a P-3m1 HfS2(0001)/F-43m GaN(110) junction was studied in ML-r²SCAN+rVV10 with HSE06 band edges, where its valence-band edge of HfS2 above that of GaN equals -0.40 eV.
Migration of the silver vacancy in Ag1 H12 N1 O4 Se5 (Cc, No. 9) (ion charge: 1, path: the easiest) was studied in ML-r²SCAN+rVV10 on a learned potential's paths, where its migration energy barrier equals 0.35 eV.
Ga4 Ir5 Mg1 (P4/mmm, No. 123) was studied in ML-r2SCAN meta-GGA, where its modulus of elasticity in shear equals 96 GPa.
Within ML-r2SCAN meta-GGA, B6 Co20 Ti3 (Fm-3m, No. 225) is found to have a modulus of elasticity in shear of 117 GPa.
The Fe_Zn–Zn_Fe double antisite in Fe1 Rh2 Zn3 (Pmm2, No. 25) (charge: 0) was studied in ML-r2SCAN meta-GGA, where its total energy change on exchanging the positions of two nearby atoms equals 0.02 eV.
Within ML-r²SCAN+rVV10, Ba1 Sb2 (P21/c, No. 14) is found to have an isotopically pure average lattice thermal conductivity at 300 K (r2SCAN, BTE) of 0.68 W/(m K).
amorphous Ti42Ta34La24 oxide was studied in ML-r2SCAN meta-GGA (remark: a learned potential made the glass), where its static dielectric constant equals 24.2.
Within ML-r2SCAN meta-GGA, Ir1 Pd1 Te3(100) surface (Cmc21, No. 36) is found to have a DFT-r2SCAN H2O adsorption energy of -0.39 eV.
Within ML-HSE06 with spin–orbit coupling, Hg0.125Cd0.875S0.9375Se0.0625/Al0.5625Ga0.4375Sb on In0.5Al0.5Sb(001) (remark: this method failed a lab check) is found to have a valence-band edge of Hg0.125Cd0.875S0.9375Se0.0625 above that of Al0.5625Ga0.4375Sb of -1.26 eV.
Interstitial As in Ba2Cd2As3 (C2/m) was studied in ML-r²SCAN+rVV10 with HSE06 band edges (remark: further charges may be stable), where its E(0/−) - E_VBM equals 0.31 eV.
an a-Nb0.6Hf0.4O2.3/WS2 monolayer gate stack was studied in ML-r²SCAN with hybrid band edges (remark: a learned potential made the glass; this method failed a lab check), where its electron injection barrier equals 0.37 eV.
NaTaSnO5 (C2/c) was studied in ML-r2SCAN meta-GGA, where its CBM effective mass equals 0.51 mₑ.